Estimated by a model fitted to DFT

Task: estimate the ML-r2SCAN+rVV10 result for a film of NdSF(001) on PbTe(100).
Answer: work of separation per unit area 0.4 J m⁻²